These calculated values have been blurred a little, so none is exact

crystal  case  functional  result
beta-N4Si3  vacancy–oxygen complex (V_N–O_N)  approximate HSE06  (-/0) charge transition level above the VBM 4.02 eV
rhombohedral AlLaO3  vacancy–vacancy complex (V_O–V_Al)  approximate HSE06  (3-/2-) charge transition level above the VBM 4.6 eV